# A fitted model's guesses for possibly hypothetical materials

We ran ML-r2SCAN+rVV10 on Ce$_2$Zn$_2$Bi$_2$O in P6$_3$/mmc and found that its phonon zero-point energy E$_{ZP}$ is 25.0 meV atom⁻¹. When TiRuIrAl in F-43m is calculated with ML-r²SCAN, the phonon zero-point energy E$_{ZP}$ is 43.4 meV atom⁻¹. When InSbS in C2/m is calculated with ML-r2SCAN+rVV10, the phonon zero-point energy E$_{ZP}$ is 28.0 meV atom⁻¹. We ran ML-r²SCAN on HfGe$_3$O$_8$ in P-1 and found that its phonon zero-point energy E$_{ZP}$ is 79 meV atom⁻¹. We ran ML-r²SCAN on K$_2$Pt(CS)$_4$ in P1 and found that its phonon zero-point energy E$_{ZP}$ is 73.7 meV atom⁻¹. We ran ML-r²SCAN on ReC in P-6m2 and found that its phonon zero-point energy E$_{ZP}$ is 76 meV atom⁻¹. When Gd(HThO$_2$)$_3$ in R3m is calculated with ML-r2SCAN+U, the phonon zero-point energy E$_{ZP}$ is 83 meV atom⁻¹. We ran ML-r²SCAN on ordered Ge$_{0.125}$Si$_{0.875}$ in I-42m and found that its phonon zero-point energy E$_{ZP}$ is 59.5 meV atom⁻¹. When Ra$_6$SrSnS$_8$ in F222 is calculated with ML-r2SCAN+rVV10, the phonon zero-point energy E$_{ZP}$ is 23.1 meV atom⁻¹. When CaMnTe$_2$ in R-3m is calculated with ML-r²SCAN, the phonon zero-point energy E$_{ZP}$ is 21.0 meV atom⁻¹. When ScCu$_6$Ge$_4$ in Fm-3m is calculated with ML-r²SCAN, the phonon zero-point energy E$_{ZP}$ is 27.1 meV atom⁻¹. We ran ML-r²SCAN on KZnB3O6 in P-1 and found that its phonon zero-point energy E$_{ZP}$ is 106 meV atom⁻¹. When KTlBr$_4$ in Pnna is calculated with ML-r2SCAN+rVV10, the phonon zero-point energy E$_{ZP}$ is 16.6 meV atom⁻¹. When TaNbFe2O4F8 in P41212 is calculated with ML-r2SCAN+U, the phonon zero-point energy E$_{ZP}$ is 60.6 meV atom⁻¹. When K$_2$Ge$_3$As$_3$ in Pnnm is calculated with ML-r2SCAN+rVV10, the phonon zero-point energy E$_{ZP}$ is 27.3 meV atom⁻¹. We ran ML-r²SCAN on RaSiP$_2$ in P2$_1$/m and found that its phonon zero-point energy E$_{ZP}$ is 42.3 meV atom⁻¹. When maricite NaCoPO$_4$ is calculated with ML-r2SCAN+U, the phonon zero-point energy E$_{ZP}$ is 81 meV atom⁻¹. When Mg$_3$Sc$_3$Ru$_4$PtAu in Pca2$_1$ is calculated with ML-r²SCAN, the phonon zero-point energy E$_{ZP}$ is 34.3 meV atom⁻¹. We ran ML-r²SCAN on CsNbO$_3$ in R-3 and found that its phonon zero-point energy E$_{ZP}$ is 58.5 meV atom⁻¹. We ran ML-r2SCAN+rVV10 on La3YNb4Se16 in P2/c and found that its phonon zero-point energy E$_{ZP}$ is 27.3 meV atom⁻¹. When Co$_2$GeBr$_6$ in Cmce is calculated with ML-r²SCAN, the phonon zero-point energy E$_{ZP}$ is 22.0 meV atom⁻¹. When Si$_3$O$_3$(PO$_4$)$_2$ in P-1 is calculated with ML-r2SCAN+rVV10, the phonon zero-point energy E$_{ZP}$ is 107 meV atom⁻¹. When Lu$_2$SnO$_4$ in I4/m is calculated with ML-r2SCAN+rVV10, the phonon zero-point energy E$_{ZP}$ is 53.4 meV atom⁻¹. When Mg4Al3Cr2F15 in P21 is calculated with ML-r²SCAN, the phonon zero-point energy E$_{ZP}$ is 58.9 meV atom⁻¹. We ran ML-r²SCAN on Au$_3$PtP$_7$ in P2$_1$/m and found that its phonon zero-point energy E$_{ZP}$ is 45.8 meV atom⁻¹. We ran ML-r²SCAN on K$_2$V$_8$O$_{21}$ in C2/m and found that its phonon zero-point energy E$_{ZP}$ is 73.3 meV atom⁻¹. We ran ML-r2SCAN+rVV10 on ordered Lu$_2$Te$_{2.5}$S$_{0.5}$ in C2/m and found that its phonon zero-point energy E$_{ZP}$ is 20.8 meV atom⁻¹. We ran ML-r2SCAN+rVV10 on CsHg$_2$O$_2$I in P6$_2$22 and found that its phonon zero-point energy E$_{ZP}$ is 33.8 meV atom⁻¹. When K2Hf(GaO3)2 in R-3m is calculated with ML-r²SCAN, the phonon zero-point energy E$_{ZP}$ is 60.4 meV atom⁻¹. We ran ML-r²SCAN on Te$_3$P$_8$Pt$_{21}$ in Pm-3n and found that its phonon zero-point energy E$_{ZP}$ is 30.9 meV atom⁻¹. We ran ML-r2SCAN+U on KCe(CO$_3$)$_2$ in C2/c and found that its phonon zero-point energy E$_{ZP}$ is 96 meV atom⁻¹. We ran ML-r2SCAN+rVV10 on ordered GaSb$_{0.75}$As$_{0.25}$ in P-43m and found that its phonon zero-point energy E$_{ZP}$ is 28.7 meV atom⁻¹.